Machine-learning estimates, not calculations

Calculations on I-42m Ag2ZnSnS4(001) on P42/nmc ZrO2(001) with ML-estimated r2SCAN+rVV10 yield a work of separation of 0.38 J/m².